Machine-learning estimates, not calculations

Q: What does ML-predicted r²SCAN+rVV10 give for VRh3(111) (Pm-3m) on a Mg2Si(111) (Fm-3m) substrate (remark: this method failed a lab check: work of separation)?
A: The interface separation energy is 2.62 J/m².

Q: What does ML-predicted r²SCAN+rVV10 give for Pd3Sn(111) (Pm-3m) on a TbAs(100) (Fm-3m) substrate?
A: The interface separation energy is 1.77 J/m².

Q: What does ML-predicted r²SCAN+rVV10 give for P63/mmc Zr2InN(0001) on Pnma LaAsTe(001) (remark: this method failed a lab check: work of separation)?
A: The interface separation energy is 1.85 J/m².

Task: estimate the ML-predicted r²SCAN+rVV10 result for YSi2(001) (I4_1/amd) on a Sc3InN(100) (Pm-3m) substrate.
Answer: interface separation energy 2.45 J/m²

Q: What does ML-predicted r²SCAN+rVV10 give for PtSn(10-11) (P6_3/mmc) on an Ir3Si4(100) (Pnma) substrate?
A: The interface separation energy is 3.03 J/m².

Q: What does ML-predicted r²SCAN+rVV10 give for V(110) on V2O5(001) (shcherbinaite structure) (remark: this method failed a lab check: a work of adhesion's change between two substrates)?
A: The work of interfacial separation per unit area is 3.83 J/m².

Q: What does ML-predicted r²SCAN+rVV10 give for ScS(100) (Fm-3m) on a LaAsTe(001) (Pnma) substrate (remark: this method failed a lab check: work of separation)?
A: The interface separation energy is 0.83 J/m².

Q: What does ML-predicted r²SCAN+rVV10 give for SrTiO3(110) (Pm-3m) on a LaAlO3(110) (Pm-3m) substrate?
A: The interface separation energy is 3.56 J/m².